Values estimated by a neural network.

LaMgNi10 (Pmmm) by ML-r2SCAN -> E_form -0.12 eV per atom
lizardite-2H1 (Mg3Si2O9H4) by ML-r2SCAN+rVV10 -> E_form -2.45 eV per atom